monoclinic N10H18CaO9 [C2/c] | ML-r2SCAN+rVV10 | P-wave velocity VP 4.74 km/s
orthorhombic V4HfIr3 [Pmm2] | ML-DFT (r2SCAN) | P-wave velocity VP 5.20 km/s
hexagonal YZr2Ca6 [P6/mmm] | ML-DFT (r2SCAN) | P-wave velocity VP 4.35 km/s
tetragonal CaNiRhGe2 [I-4m2] | ML-DFT (r2SCAN) | P-wave velocity VP 5.00 km/s
tetragonal Ce6Ti2Si21Ge [P4/nmm] | ML-DFT (r2SCAN) | P-wave velocity VP 6.26 km/s
monoclinic Cu5SrAu4 [C2/m] | ML-DFT (r2SCAN) | P-wave velocity VP 3.50 km/s
tetragonal MgGaGe2 [P4/mmm] | ML-DFT (r2SCAN) | P-wave velocity VP 3.83 km/s
hexagonal Sn6GeO8 [P63mc] | ML-DFT (r2SCAN) | P-wave velocity VP 3.14 km/s
La3MgGeN [Fm-3m] | ML-DFT (r2SCAN) | P-wave velocity VP 4.37 km/s
Ta6OMo5 [Cmmm] | ML-DFT (r2SCAN) | P-wave velocity VP 5.20 km/s
WPt3 [Pmmn] | ML-DFT (r2SCAN) | P-wave velocity VP 4.70 km/s
triclinic Mg2Zr2Ti3Ni3O15 [P-1] | ML-DFT (r2SCAN) | P-wave velocity VP 7.58 km/s
Sc24Tl2Si3Te10S [Fmmm] | ML-r2SCAN+rVV10 | P-wave velocity VP 5.00 km/s
hexagonal Y3GaAl3Sn2 [P-62m] | ML-DFT (r2SCAN) | P-wave velocity VP 4.80 km/s
tetragonal Na8N2Te [I41md] | ML-DFT (r2SCAN) | P-wave velocity VP 4.45 km/s
hexagonal MnFe3N4 [P63/mmc] | ML-DFT (r2SCAN) | P-wave velocity VP 7.10 km/s
Nd16Sn8Pd3N [Pmna] | ML-DFT (r2SCAN) | P-wave velocity VP 3.81 km/s
monoclinic Tl3ZnF6 [P21/c] | ML-DFT (r2SCAN) | P-wave velocity VP 2.93 km/s
monoclinic Ho2NiGe2 [C2/m] | ML-DFT (r2SCAN) | P-wave velocity VP 4.48 km/s
tetragonal BaPt2Cu3 [P4/mmm] | ML-DFT (r2SCAN) | P-wave velocity VP 3.65 km/s
Hf3Ru2Si3 [Cmcm] | ML-DFT (r2SCAN) | P-wave velocity VP 5.51 km/s
tetragonal Se6InAl [P4/mmm] | ML-DFT (r2SCAN) | P-wave velocity VP 3.34 km/s
cubic Sc2PdPt [Fm-3m] | ML-DFT (r2SCAN) | P-wave velocity VP 4.61 km/s
tetragonal CaAgAlF6 [P42nm] | ML-DFT (r2SCAN) | P-wave velocity VP 5.03 km/s